Surrogate-model predictions

compound	theory	work of separation per unit area [J m⁻²]
tetragonal iridium oxide (110)/orthorhombic Ru2Si(001) junction	ML-estimated r2SCAN+rVV10	3.08